Neither calculated nor measured, every value below is a machine-learned model's estimate of what the named method would find. Some random noise has been added.

Surrogate HSE06 puts the binding energy (positive if they attract) (between neutral defects) for Bi on Ge's site next to Nb on Ge's site in diamond-cubic Ge (Fd-3m) at 1.30 eV.
Based on surrogate HSE06, the total neutral-cluster binding energy for a vacancy decorated with two Ga and two Be on adjacent substitutional sites in diamond cubic Si is estimated at 5.5 eV.
Estimated Eb (neutral defects, energy cost of separating the pair) for B on Si's site next to interstitial B in ZrSiO4 (I41/amd) (surrogate HSE06): 7.12 eV.
Estimated association energy (energy released on pairing, with all species neutral) for monolayer WS2 with the C-on-S substitution sitting right next to one La atom in place of a host W atom (surrogate HSE06): 1.3 eV.
For the Au(111)/KCl(001) (rock salt structure) boundary decorated with 1.2e15 atoms/cm² of B (remark: this method failed a lab check: a work of adhesion's change between two substrates), we find the surrogate r2SCAN+rVV10 impurity-modified work of separation to be about 0.4 J m-2.
